# Values estimated by a neural network for known or invented materials (not first-principles results)

With ML-r2SCAN+U, we obtain for SrLaYO4 (I4mm, tetragonal) a 11 component of the elastic stiffness tensor in Voigt notation of 220 GPa.
With ML-r2SCAN+rVV10, we obtain for K2RbGa5Ge4F24 (P-1) a 11 component of the elastic stiffness tensor in Voigt notation of 52 GPa.
Calculations on Si5Rh4Se2S (P6/mmm, hexagonal) with ML-r2SCAN meta-GGA yield a 11 component of the elastic stiffness tensor in Voigt notation of 210 GPa.
Calculations on La2Rh4SnGa3 (P-4m2) with ML-r2SCAN meta-GGA yield a 11 component of the elastic stiffness tensor in Voigt notation of 159 GPa.
Calculations on CeTiAl4C5 (I4/m) with ML-r2SCAN meta-GGA yield a 11 component of the elastic stiffness tensor in Voigt notation of 337 GPa.
With ML-r2SCAN meta-GGA, we obtain for Ca6PtAu2 (P-62m) a 11 component of the elastic stiffness tensor in Voigt notation of 58 GPa.
Calculations on Ca3Zr3Sn3Sb4As3 (Cmmm, orthorhombic) with ML-r2SCAN+rVV10 yield a 11 component of the elastic stiffness tensor in Voigt notation of 121 GPa.
With ML-r2SCAN+rVV10, we obtain for Nd2Cd6S9 (P31m, trigonal) a 11 component of the elastic stiffness tensor in Voigt notation of 86 GPa.
With ML-r2SCAN meta-GGA, we obtain for Ti2Ni2Ge (P4/mbm, tetragonal) a 11 component of the elastic stiffness tensor in Voigt notation of 270 GPa.
With ML-r2SCAN meta-GGA, we obtain for Ca2Ir2Sn3 (C2/m) a 11 component of the elastic stiffness tensor in Voigt notation of 129 GPa.
With ML-r2SCAN meta-GGA, we obtain for CaCoSi3 (I4mm, tetragonal) a 11 component of the elastic stiffness tensor in Voigt notation of 179 GPa.
Calculations on RhCu2Zn (Fm-3m, cubic) with ML-r2SCAN meta-GGA yield a 11 component of the elastic stiffness tensor in Voigt notation of 204 GPa.
With ML-r2SCAN+U, we obtain for Ca8La4MgV4 (R3m) a 11 component of the elastic stiffness tensor in Voigt notation of 47 GPa.
Calculations on CaLaZnCuGe2 (P2/m, monoclinic) with ML-r2SCAN meta-GGA yield a 11 component of the elastic stiffness tensor in Voigt notation of 144 GPa.
With ML-r2SCAN meta-GGA, we obtain for Hf3ZrTi6CoAs6 (P-62m, hexagonal) a 11 component of the elastic stiffness tensor in Voigt notation of 259 GPa.
With ML-r2SCAN meta-GGA, we obtain for Mg5Zn2Cu5As2Pd2 (Pbam) a 11 component of the elastic stiffness tensor in Voigt notation of 157 GPa.
Calculations on Ti6GaAs2S3 (C2/m, monoclinic) with ML-r2SCAN meta-GGA yield a 11 component of the elastic stiffness tensor in Voigt notation of 207 GPa.
With ML-r2SCAN+U, we obtain for CaNiRhO4 (Imma) a 11 component of the elastic stiffness tensor in Voigt notation of 205 GPa.
With ML-r2SCAN meta-GGA, we obtain for LaNi5Si2 (I4/mmm, tetragonal) a 11 component of the elastic stiffness tensor in Voigt notation of 237 GPa.
With ML-r2SCAN meta-GGA, we obtain for CaPt2As (Pmmn) a 11 component of the elastic stiffness tensor in Voigt notation of 151 GPa.
Calculations on C4CoB2Se (I4/mcm, tetragonal) with ML-r2SCAN meta-GGA yield a 11 component of the elastic stiffness tensor in Voigt notation of 355 GPa.
With ML-r2SCAN meta-GGA, we obtain for YPt2PSi (P4/nmm, tetragonal) a 11 component of the elastic stiffness tensor in Voigt notation of 224 GPa.
Calculations on Co4In3Pd (I4/mmm, tetragonal) with ML-r2SCAN meta-GGA yield a 11 component of the elastic stiffness tensor in Voigt notation of 193 GPa.
Calculations on Y2NiAl6Si4 (Pmmm) with ML-r2SCAN meta-GGA yield a 11 component of the elastic stiffness tensor in Voigt notation of 187 GPa.